Estimates for ideal, clean interfaces

ML-predicted r2SCAN+rVV10 gives the AlF3(11-20) (R-3c)/BiInO3(010) (Pna21) interface a work of separation of 1.19 J m-2. ML-predicted r2SCAN+rVV10 gives I41md TaAs(001) on P4/nmm WO3(001) (remark: this method failed a lab check: work of separation) a work of separation of 2.14 J m-2. ML-predicted r2SCAN+rVV10 gives the NbAs(001) (I41md)/Hf3Al3C5(0001) (P63/mmc) interface a work of separation of 3.42 J m-2. ML-predicted r2SCAN+rVV10 gives Fm-3m Al(100) on I-42d CdSnAs2(100) (remark: this method failed a lab check: work of separation) a work of separation of 0.92 J m-2. ML-predicted r2SCAN+rVV10 predicts that Fm-3m Cu(110) on Pa-3 ZnSe2(110) (remark: this method failed a lab check: work of separation) has a work of separation of 1.93 J m-2. ML-predicted r2SCAN+rVV10 predicts that the Si(100) (Fd-3m)/Na2S(110) (Fm-3m) interface has a work of separation of 0.87 J m-2. ML-predicted r2SCAN+rVV10 predicts that the GaP(100) (F-43m)/InGa3N4(010) (Cm) [wurtzite (11-20)] interface has a work of separation of 1.8 J m-2. ML-predicted r2SCAN+rVV10 predicts that the Mo2B(001) (I4/mcm)/Ba2MgWO6(100) (Fm-3m) interface (remark: this method failed a lab check: work of separation) has a work of separation of 3.32 J m-2. ML-predicted r2SCAN+rVV10 predicts that the Ta(110) (Im-3m)/Si3N4(11-20) (P63/m) interface (remark: this method failed a lab check: work of separation) has a work of separation of 3.52 J m-2. ML-predicted r2SCAN+rVV10 gives the TiSe2(0001) (P-3m1)/Pt(100) (Fm-3m) interface a work of separation of 1.62 J m-2. ML-predicted r2SCAN+rVV10 predicts that the CsPbF3(110) (Pm-3m)/Sr2Ta2O7(010) (Cmcm) interface has a work of separation of 0.61 J m-2. ML-predicted r2SCAN+rVV10 predicts that Pnma Ir2Si(010) on F-43m YPtSb(110) (remark: this method failed a lab check: work of separation) has a work of separation of 2.9 J m-2. ML-predicted r2SCAN+rVV10 predicts that Fd-3m PrPt2(111) on Fm-3m Ar(100) (remark: this method failed a lab check: work of separation) has a work of separation of 0.32 J m-2. ML-predicted r2SCAN+rVV10 gives Pm-3m HoTl(111) on Fm-3m Na2S(111) (remark: this method failed a lab check: work of separation) a work of separation of 0.7 J m-2. ML-predicted r2SCAN+rVV10 predicts that the TiSi2(111) (Fddd)/Pd(111) (Fm-3m) interface has a work of separation of 4.09 J m-2. ML-predicted r2SCAN+rVV10 predicts that the V(100) (Im-3m)/WC(11-20) (P-6m2) interface has a work of separation of 5.51 J m-2. ML-predicted r2SCAN+rVV10 gives the Pt(111) (Fm-3m)/BaMg2Bi2(0001) (P-3m1) interface (remark: this method failed a lab check: work of separation) a work of separation of 2.35 J m-2. ML-predicted r2SCAN+rVV10 predicts that the CoPt(100) (P4/mmm)/V3Si(100) (Pm-3n) interface has a work of separation of 4.53 J m-2. ML-predicted r2SCAN+rVV10 predicts that the LaCu2(0001) (P6/mmm)/TaN(11-20) (P-6m2) interface has a work of separation of 2.99 J m-2. ML-predicted r2SCAN+rVV10 predicts that the Pb(111) (Fm-3m)/ScPd3(111) (Pm-3m) interface has a work of separation of 2.12 J m-2. ML-predicted r2SCAN+rVV10 predicts that the CaS(100) (Fm-3m)/CaZn2As2(10-11) (P-3m1) interface has a work of separation of 0.83 J m-2. ML-predicted r2SCAN+rVV10 gives Fm-3m ThN(111) on R-3m Sb2Te3(0001) (remark: this method failed a lab check: work of separation) a work of separation of 1.76 J m-2. ML-predicted r2SCAN+rVV10 predicts that Im-3m K(110) on C2/m Nb2Se(100) has a work of separation of 0.68 J m-2. ML-predicted r2SCAN+rVV10 predicts that the ZrRu(100) (Pm-3m)/TaNi2(001) (I4/mmm) interface has a work of separation of 5.58 J m-2.